Estimated by a model fitted to DFT

crystal & theory & remark & work of separation [J/m²] \\
\hline
ZrTe (10$\bar{1}$1)/PdSi (011) junction & ML-predicted r²SCAN+rVV10 & - & 2.43 \\
Im-3m Ta(100) on P63/mmc Ti3Al(10-10) & ML-predicted r²SCAN+rVV10 & - & 4.01 \\
CrN (100)/KO (010) junction & ML-predicted r²SCAN+rVV10 & - & 0.6 \\
TmMg (100)/CaO (100) junction & ML-predicted r²SCAN+rVV10 & this method failed a lab check: work of separation & 1.03 \\
Mo (100)/ThNi$_2$ (10$\bar{1}$1) junction & ML-predicted r²SCAN+rVV10 & - & 3.67 \\
TiSi$_2$ (010) [Cmcm]/LaPd$_3$ (110) junction & ML-predicted r²SCAN+rVV10 & - & 3.4 \\
LaYO$_3$ (001)/MgO (100) junction & ML-predicted r²SCAN+rVV10 & - & 0.88 \\
V$_3$Ge (110)/LaZn (100) junction & ML-predicted r²SCAN+rVV10 & - & 3.52 \\
ThN (111)/Sn (101) junction & ML-predicted r²SCAN+rVV10 & - & 2.69 \\
Pnma MoO3(100) on I222 Ag2BaSnS4(100) & ML-predicted r²SCAN+rVV10 & - & 0.32 \\
Fm-3m Ni(100) on R-3m RbHoO2(0001) & ML-predicted r²SCAN+rVV10 & this method failed a lab check: work of separation & 0.46 \\
Ga (100)/Hf$_5$Ge$_3$ (10$\bar{1}$1) junction & ML-predicted r²SCAN+rVV10 & - & 2.6 \\
Pm-3m MgAg(110) on P-421c Pd4S(110) & ML-predicted r²SCAN+rVV10 & - & 3.21 \\
NiSi (111) with a Ru (0001) overlayer & ML-predicted r²SCAN+rVV10 & this method has passed no lab check, and failed one on pairs that react & 4.68 \\
Fm-3m Pt(100) on Pnma BaBr2(100) & ML-predicted r²SCAN+rVV10 & this method failed a lab check: work of separation & 0.9 \\
I4/m Ti4O5(100) on Fm-3m Au(110) & ML-predicted r²SCAN+rVV10 & - & 2.29 \\
Nb$_2$Se (001)/ErAuSn (110) junction & ML-predicted r²SCAN+rVV10 & this method failed a lab check: work of separation & 1.66 \\
FePd (001)/CaP (10$\bar{1}$0) junction & ML-predicted r²SCAN+rVV10 & this method failed a lab check: work of separation & 2.32 \\
I4/mmm TaNi2(110) on Cmcm Pd3S(111) & ML-predicted r²SCAN+rVV10 & - & 3.83 \\
baddeleyite-structured ZrO$_2$ (001) with a Ti (0001) overlayer & ML-predicted r²SCAN+rVV10 & this method failed a lab check: a work of adhesion's change between two substrates & 3.09 \\
La$_2$Si$_2$O$_7$ (001)/Ge (111) junction & ML-predicted r²SCAN+rVV10 & - & 1.08 \\
R-3m Cs2O(0001) on I4/mmm Sr4P2O(101) & ML-predicted r²SCAN+rVV10 & - & 0.41 \\
Pnnm CrB4(001) on Fd-3m Si(110) & ML-predicted r²SCAN+rVV10 & this method failed a lab check: work of separation & 3.19 \\
P21/c Co2Al9(101) on I4/mcm Hf2Si(211) & ML-predicted r²SCAN+rVV10 & - & 3.36 \\